Task: estimate the ML-r2SCAN+rVV10 result for a R-3m Bi(01-12)/I-42d ZnSiAs2(100) junction (remark: this method failed a lab check).
Answer: work of interfacial separation 0.56 J m-2

Q: What does ML-r2SCAN+rVV10 give for a P63/mmc La(0001)/I-42d CuAlS2(101) junction (remark: this method failed a lab check)?
A: The work of interfacial separation is 1.99 J m-2.

Q: What does ML-r2SCAN+rVV10 give for a Pbam PbZrO3(001)/I4/mcm CuAl2(110) junction (remark: this method failed a lab check)?
A: The work of interfacial separation is 1.65 J m-2.

Task: estimate the ML-r2SCAN+rVV10 result for Pnma TiB(001) on P4/nmm LiOH(001) (remark: this method failed a lab check).
Answer: work of interfacial separation 1.05 J m-2

Task: estimate the ML-r2SCAN+rVV10 result for Cmcm BaPd(010) on Cmcm MgTi2O5(110) (remark: this method failed a lab check).
Answer: work of interfacial separation 0.89 J m-2

Task: estimate the ML-r2SCAN+rVV10 result for P3121 AlPO4(0001) on C2/c VS4(11-1) (remark: this method failed a lab check).
Answer: work of interfacial separation 0.67 J m-2

Task: estimate the ML-r2SCAN+rVV10 result for a Cmcm ZrSi(001)/P63/mmc Ti2AlN(0001) junction (remark: this method failed a lab check).
Answer: work of interfacial separation 3.76 J m-2

Q: What does ML-r2SCAN+rVV10 give for a P63/mmc MnSb(10-11)/Im-3m Nb(111) junction (remark: this method failed a lab check)?
A: The work of interfacial separation is 3.19 J m-2.

Task: estimate the ML-r2SCAN+rVV10 result for a Fd-3m YIr2(110)/P63/mmc InSe(0001) junction (remark: this method failed a lab check).
Answer: work of interfacial separation 1.42 J m-2

Q: What does ML-r2SCAN+rVV10 give for C2/m Ni3Sn4(100) on P63mc ZnO(11-20) (remark: this method failed a lab check)?
A: The work of interfacial separation is 1.68 J m-2.

Task: estimate the ML-r2SCAN+rVV10 result for a Fd-3m LuRh2(110)/Fm-3m TaN(100) junction (remark: this method failed a lab check).
Answer: work of interfacial separation 3.07 J m-2

Q: What does ML-r2SCAN+rVV10 give for Pnnm Pd2B(010) on Amm2 BaTiO3(100) (remark: this method failed a lab check)?
A: The work of interfacial separation is 1.24 J m-2.